Surrogate-model predictions

compound, space group, case, method, remark, result
orthorhombic Si2N2O, -, Y_Si-Mn_i pair, surrogate HSE06, -, Fermi-level-dependent binding energy at mid-gap 1.34 eV
Al2O3, -, "+2 state of mobile interstitial Ge, θ-phase", ML-predicted r2SCAN, -, migration barrier 0.93 eV
2H-WSe2, -, Cr_i defect immediately neighbouring S at a site normally held by Se, ML-HSE06, shallow levels aren't counted, location of ε(+1/0) above the valence band edge 1.27 eV
4H-SiC, -, Se_C-K_i pair, ML-predicted HSE06, shallow levels aren't counted, (+3/+2) level measured from the valence band maximum 1.91 eV
o-HfO2, Pca21, Zr on the Hf site beside substitutional O on the Hf sublattice, ML-predicted HSE06, -, binding energy (positive if they attract) (Fermi level at the host's own trapped hole's level) 0.15 eV
tetragonal SrTiO3, I4/mcm, Mg in place of one Sr atom next to Sc in place of one Sr atom, ML-predicted HSE06, -, pair binding energy at total charge +1 -0.04 eV
zinc-blende SiGe, F-43m, "P_Ge-Mn_i pair, an ordered alloy", ML-predicted HSE06, shallow levels aren't counted, transition level above valence band (+2/+1) 0.41 eV
silicon, -, nearest-neighbour configuration of one Pd atom in place of a host Si atom and the Li_i defect, ML-predicted HSE06, -, binding energy (attraction positive) for Pd_Si(-1) + Li_i(+1) + e⁻ → Pd_Si–Li_i(-1) 0.9 eV
AlAs, F-43m, "-1 state of Sb(i), zinc-blende", surrogate r2SCAN, -, long-range migration barrier 1.02 eV
ZrN, -, "vacancy-assisted Cu on N sites (with V_N), rock-salt", ML-predicted r2SCAN, -, energy barrier for diffusion (excluding formation) 3.68 eV
bixbyite Sc2O3, -, Cu on Sc's site next to a vacancy of O, ML-HSE06, -, binding energy (positive if they attract) (between neutral defects) 5.35 eV
zinc-blende GaSb, -, Ti on Ga's site next to a vacancy of Sb, ML-HSE06, -, charge-conserving binding energy for Ti_Ga(+1) + v_Sb(-1) → Ti_Ga–v_Sb(0) 0.73 eV
low quartz (SiO2), -, K on the Si sublattice paired with one Re atom in place of a host Si atom at nearest-neighbour distance, ML-estimated HSE06, -, "complex binding energy, K_Si(-3) + Re_Si(+1) → K_Si–Re_Si(-2) 2.85 eV"
InGaZnO4, P2/m, "Br on O's site next to interstitial O, an ordered alloy", ML-HSE06, shallow levels aren't counted, +3/+1 thermodynamic level (from VBM) 0.33 eV
bulk hexagonal BN, -, Mg occupying one B site paired with Ni on the B sublattice at nearest-neighbour distance, ML-predicted HSE06, -, binding energy (positive if they attract) (between neutral defects) 1.4 eV
hexagonal La2O3, P-3m1, C-on-La substitution as a nearest neighbour of C on the La sublattice, estimated HSE06, -, pair binding energy (C_La(+1) + C_La(+2) → C_La–C_La(+3)) 1.28 eV
HfZrO4, Pc, "one Sc atom in place of a host Hf atom paired with Zn occupying one Zr site at nearest-neighbour distance, an ordered alloy", ML-HSE06, shallow levels aren't counted, -1/-3 thermodynamic level below the CBM 4.09 eV
wurtzite AlN, -, complex of the N vacancy and the In-on-Al substitution at nearest-neighbour separation, surrogate HSE06, shallow levels aren't counted, transition level above valence band (-1/-2) 5.22 eV
wurtzite ZnO, -, one O atom in an interstitial position and Y at a site normally held by Zn on neighbouring sites, ML-estimated HSE06, -, binding energy (positive if they attract) (between neutral defects) 0.34 eV
wurtzite GaN, P63mc, Fe atom occupying a Ga site next to a Mn atom occupying a Ga site, estimated HSE06, shallow levels aren't counted, thermodynamic +1/0 level above the valence band 0.92 eV
β-Ga2O3, -, F on O's site next to interstitial Fe, estimated HSE06, shallow levels aren't counted, transition level above valence band (+3/+2) 1.68 eV
bixbyite In2O3, -, complex of selenium substituting for oxygen and a Be_i interstitial, estimated HSE06, -, Fermi-level-dependent binding energy at mid-gap 0.06 eV
zinc-blende GaP, F-43m, Mg_Ga substitutional defect directly beside a vacant P site, ML-estimated HSE06, shallow levels aren't counted, "+2/0 level, VBM-referenced 0.34 eV"
zircon-type HfSiO4, -, Be replacing a Hf atom paired with Zr substituting for Si, ML-HSE06, -, binding energy for E_F pinned at the valence band's top 0.95 eV